At the ML-DFT-r2SCAN level, a-Bi-B-Ge-Hf-O (cation ratio Bi:B:Ge:Hf = 35:34:22:9) (remark: a learned potential made the glass) shows an εs of 13.7.
According to ML-DFT-r2SCAN, amorphous Zn/Sn/Ga-doped In2O3 (7 cation % Zn, 6 cation % Sn and 3 cation % Ga) (remark: a learned potential made the glass) has an εs of 15.8.
According to ML-DFT-r2SCAN, amorphous Mg-doped Al2O3 (15 cation % Mg) (remark: a learned potential made the glass) has an εs of 8.6.
At the ML-DFT-r2SCAN level, amorphous Si54Ta46 oxide (remark: a learned potential made the glass) shows an εs of 8.4.
At the ML-DFT-r2SCAN level, amorphous B46La40Si14 oxide (remark: a learned potential made the glass) shows an εs of 12.4.
According to ML-DFT-r2SCAN, amorphous Si50Ta33Mg17 oxynitride with 5% N (remark: a learned potential made the glass) has an εs of 8.6.
According to ML-DFT-r2SCAN, a-Hf-La-Nb-O (cation ratio Hf:La:Nb = 49:43:8) (remark: a learned potential made the glass) has an εs of 22.2.
According to ML-DFT-r2SCAN, a-Si32.4Y4.4B2.8O30.2N30.2 (remark: a learned potential made the glass) has an εs of 7.6.